Neural-network predictions for known or invented materials.

compound & space group & case & method & remark & result \\
\hline
C (carbon) & P63/mmc & dilute Ti dopant & ML-r2SCAN+rVV10 & - & heat of solution ΔH_sol from the pure element 4.46 eV \\
Rb6BeZnSe5 & I-42d & - & ML-HSE06 with spin-orbit coupling where it matters, averaged at 300 K, over all directions & - & direction-averaged hole mass from HSE06 3.8 m_e \\
amorphous 41SiO2-35ZrO2-24ZnO (mol%) & - & - & ML-r2SCAN+rVV10 & a learned potential made the glass & formation energy per atom -2.96 eV per atom \\
Ta4NiN3 & P63/mmc & (10-10) surface & ML-r2SCAN meta-GGA & - & workfunction 3.99 eV \\
CdSnP2(110) [I-42d]/InNbO4(110) [P2/c] stack & - & - & ML-r2SCAN+rVV10 with HSE06 band edges & - & VBO (CdSnP2 relative to InNbO4) 2.74 eV \\
ordered TiPtSn0.5Ge0.5 & Pm & - & ML-r2SCAN meta-GGA & - & K_0 158 GPa \\
GeB2Te3 & P-6 & neutral point defect V(Te), Te-rich & ML-r2SCAN meta-GGA & - & ΔE_f 2.48 eV \\
Y10C9N & P4/m & - & ML-r2SCAN meta-GGA & - & E_f -0.60 eV per atom \\
Ac2Ga4Ru2WO15 & P63/mmc & - & ML-r2SCAN meta-GGA & - & ε_inf 5.39 \\
4H SiC(11-20)/HfO2(011) [Pbca] stack & - & - & ML-r2SCAN+rVV10 with HSE06 band edges & - & VBO (SiC relative to HfO2) 2.77 eV \\
Bi2Te3 monolayer supported on Cd(0001) & - & - & ML-r2SCAN+rVV10 & - & unrelaxed W_sep 0.47 J/m² \\
LiSr2NH2 & Pnma & H migration by the interstitial mechanism, charge: 2, path: the easiest & ML-HSE06 on a learned potential's paths & - & E_m 0.55 eV \\